Approximate values from a learned model for possibly hypothetical materials (not first-principles results):

Gd2O2(TeO3) (Aem2), Gd–Te exchange defect, charge: 0
functional: ML-r2SCAN+rVV10
swap energy ΔE_swap for two nearby atoms: 2.8 eV

GaAl7N8 (Cm), Al and Ga on each other's sites, charge: 0
functional: ML-DFT-r2SCAN
swap energy ΔE_swap for two nearby atoms: -0.2 eV

Ba7Al3N2 (P1), Al–Ba exchange defect, charge: 0
functional: ML-DFT-r2SCAN
swap energy ΔE_swap for two nearby atoms: 2.0 eV

Mn5Ga (Cmmm), Ga–Mn exchange defect, charge: 0
functional: ML-DFT-r2SCAN
swap energy ΔE_swap for two nearby atoms: 0.0 eV

Sn7W25 (P1), Sn and W on each other's sites, charge: 0
functional: ML-DFT-r2SCAN
swap energy ΔE_swap for two nearby atoms: 1.6 eV

Na8SnSb4 (Fd-3m), Na–Sn exchange defect, charge: 0
functional: ML-r2SCAN+rVV10
swap energy ΔE_swap for two nearby atoms: 1.6 eV

ZnNi3O4 (P6_3/mmc), Zn–Ni exchange defect, charge: 0
functional: ML-r2SCAN+U
swap energy ΔE_swap for two nearby atoms: 0.1 eV

ZrAu4Al8 (I4/mmm), Al–Au exchange defect, charge: 0
functional: ML-DFT-r2SCAN
swap energy ΔE_swap for two nearby atoms: 0.6 eV